Predictions of a model fitted to DFT for materials that may not exist (not calculations):

Crystal; Symmetry; Theory; C_abs/V of a small sphere in water (700–1350 nm) [μm²/μm³]
Ca-Cu-Ga compound CaCu8Ga4; I4/mmm, No. 139; ML-r2SCAN; 3.11
Sr4PtAu3; Pmmn; ML-r2SCAN; 11.5
hafnium cobalt telluride (Hf2CoTe); P2_1/m, No. 11; ML-r2SCAN; 5.98
hafnium nickel boride (HfNi4B4); P4_2/nmc, No. 137; ML-r2SCAN; 5.40
Ca-Ir-In-Fe compound Ca2Ir3In4Fe; P-4m2, No. 115; ML-r2SCAN; 4.82
La8Mg4Fe3SnO4; Cmmm, No. 65; ML-r2SCAN; 6.43
Nb-Pd-In compound NbPd4In; C2/m, No. 12; ML-r2SCAN; 4.66
Mn5Ga2Al; P4/mmm; ML-r2SCAN; 5.34
Y-Ni-In-Al compound Y2Ni4InAl; P-3m1, No. 164; ML-r2SCAN; 6.37
calcium scandium magnesium oxide (Ca2ScMgO); P4/mmm, No. 123; ML-r2SCAN; 9.1
Ni-Rh-Zn-In compound NiRh4ZnIn2; P4/mmm, No. 123; ML-r2SCAN; 4.30
Sr-La-Zn compound Sr6LaZn5; Cmmm, No. 65; ML-r2SCAN; 6.49
Pd-Ag-V compound Pd8AgV2; Immm, No. 71; ML-r2SCAN; 3.19
Y-Mg-Ga compound YMg9Ga3; C2/m, No. 12; ML-r2SCAN; 2.62
Pd-Nb-Sn compound PdNbSn3; Cmmm, No. 65; ML-r2SCAN; 4.15
scandium gold antimonide (Sc2Au8Sb); Immm, No. 71; ML-r2SCAN; 4.08
bismuth scandium sulfide (BiSc6S4); Cmcm, No. 63; ML-r2SCAN; 6.71
Pt-Ni-Bi compound Pt3Ni4Bi2; C2/m, No. 12; ML-r2SCAN+rVV10; 4.08
Ba-Sr-Pd compound BaSr3Pd; Pm-3m, No. 221; ML-r2SCAN; 9.0
Y4SbS2; C2/m; ML-r2SCAN; 9.0
bismuth gold platinum arsenide (Bi3Au2PtAs3); P-62m, No. 189; ML-r2SCAN; 3.44
Ca2ZnTeIr6S; C2/m, No. 12; ML-r2SCAN; 4.18
nickel indium telluride (NiInTe); Pca2_1, No. 29; ML-r2SCAN; 3.49
Hf-Al-Ni compound Hf2AlNi; P4/mmm, No. 123; ML-r2SCAN; 5.22
Ca2AuGa7; P-4m2; ML-r2SCAN; 4.75
Mg-Au-Zn compound Mg4AuZn3; R-3m, No. 166; ML-r2SCAN; 0.99
ordered Ti1.5Zr0.5Pt; P4mm, No. 99; ML-r2SCAN; 3.73
rubidium technetium phosphide (Rb6TcP4); P6_3mc, No. 186; ML-r2SCAN+rVV10; 2.10
Ba-Y-Zn-Au compound BaY5Zn3Au; C2/m, No. 12; ML-r2SCAN; 6.48
P4Ag13; C2/m, No. 12; ML-r2SCAN; 5.02
lanthanum silver oxide (La4Ag2O); I4/mmm, No. 139; ML-r2SCAN; 6.78
Zr2SiC; P6_3/mmc, No. 194; ML-r2SCAN; 6.15